Properties predicted by machine learning for known or invented materials (not first-principles results).

With ML-r²SCAN + spin-orbit coupling, we obtain for SrCaMgTe3 in Cmcm a conduction spin splitting of 0.0 meV.